Calculated results with some random noise added

The Lu_Hf-Nb_Hf pair in monoclinic HfO2 was studied in approximate HSE06, where its pair binding energy at total charge -2 equals -0.47 eV.